All values below are estimates from a machine-learned model of what the named method would give, not calculations or measurements. Some random noise has been added.

Method: ML-predicted r2SCAN; property: separation energy per unit area (after relaxation, impurity kept on the side that minimizes the energy); structure: NiAl(110) bonded to Ta-ended CuAl2-type Ta2B(001) with Cl at 13.5 atoms per nm² in between (remark: not checked against measurements); value: about 0.7 J/m2.
Modelling the Cd(0001)/B-ended aluminium diboride-type NbB2(0001) interface with 8.6e14 B atoms per square centimetre (remark: not checked against measurements) with ML-predicted r2SCAN, one finds that the relaxed work of separation (impurity left on the energetically preferred surface) is about 0.59 J/m².
With ML-predicted r2SCAN+rVV10, the work of separation (relaxed separated slabs minus the joined interface, per unit area, with the impurity on its preferred side) for Sn(100) on Ni2B(101) (CuAl2 structure) with 3.8 atoms of S per square nanometre between them (remark: this method has passed no lab check, and failed one on pairs that react) is 1.1 J/m2.
According to ML-predicted r2SCAN, the film-substrate work of separation (including relaxation, with the impurity remaining on the surface where it is more stable) for ζ-Fe2N-type V2C(111) coated with NiAl(110), with 3.0e14 F atoms per square centimetre at the boundary (remark: not checked against measurements) equals 1.3 J/m².
We consider Zr-ended aluminium diboride-type ZrB2(0001) coated with Sr(001), with 1.2e15 atoms/cm² of Mg at the boundary (remark: this method has passed no lab check, and failed one on pairs that react), for which the ML-predicted r2SCAN+rVV10 interfacial work of separation (both surfaces relaxed, impurity retained by the one that binds it more strongly) is about 1.10 J/m².
Property: film-substrate work of separation (including relaxation, with the impurity remaining on the surface where it is more stable); system: Cu(111) on ZrO2-ended cubic perovskite-type BaZrO3(001) with 12.3 C atoms per square nanometre where the two meet (remark: this method failed a lab check: a work of adhesion's change between two substrates); ML-predicted r2SCAN+rVV10 value: 0.40 J/m2.
For reference, the ML-predicted r2SCAN relaxed separation work (lower of the values for leaving the impurity on the film or on the substrate) for Ti(0001) on NbO(110) (niobium monoxide structure) with B at a dose of 8.0e14 cm^-2 where the two meet (remark: not checked against measurements) is 4.02 J/m².
The relaxed work of separation (impurity left on the energetically preferred surface) obtained with ML-predicted r2SCAN+rVV10 for Rh(111) on baddeleyite-type ZrO2(-111) with 13.5 atoms/nm² of B between them (remark: this method failed a lab check: a work of adhesion's change between two substrates) is 1.8 J/m2.
For Ir(111) on ilmenite-type ZnTiO3(0001) with 10.1 atoms/nm² of S where the two meet (remark: not checked against measurements), the interfacial work of separation at the ML-predicted r2SCAN level of theory is 0.2 J/m².
Density functional theory with ML-predicted r2SCAN puts the work of separation after relaxation for the Ir(001)/ruthenium diboride-type RuB2(110) stack with 1.1e15 S atoms per square centimetre between the layers (remark: not checked against measurements) at 0.8 J/m2.
